Estimates, from a fitted model

Columns: ML-estimated thermal conductivity [W m⁻¹ K⁻¹]; ML-estimated modulus of rigidity [gigapascals]; ML-estimated coefficient of thermal expansion [ppm/K]; ML-estimated melting point [K]; ML-estimated θ_D [K]
Cs1 O9 P3 Sr1 1.20 22.9 16.1 1247 343
Bi2 Br6 Cs3 F3 0.243 8.1 33.3 803 131
Ba1 I18 K2 Ta6 0.63 8.0 24.8 941 107
Mn2 O1 9.9 63 15.6 1634 441
As1 Au1 Rb2 0.85 8.5 37.4 934 131
Pb₀.₅₉Sn₀.₄₁S 0.53 23.8 18.3 1069 202
Gd2PrAsSb2 1.78 39.6 11.2 2042 242
Li1 Se2 Sm1 1.93 25.8 18.2 1648 245